Estimates, from a fitted model

For each compound: ML-estimated melting point [K]; ML-estimated shear modulus [gigapascals]
LaCl3O12: 530 15
Ni0.744Fe0.186S: 1200 43
LaDyO3: 2600 70
Nd2Na7Pb2Ir10: 1400 40
TlIn (#221): 460 5.3
CrC2: 1900 120
VGaPt: 1600 60
CdI3Cl3: 420 5.6
W3Zn8: 1500 80
Lu3Si5: 1800 65
K3CeBr6: 910 7.2
GdW0.2S0.807O0.015: 2300 49
Sm3Al5O12: 2200 110
Ba4Zn5: 770 10
Tl2Si(AsSe3)2: 670 10
MgGeP2: 1300 33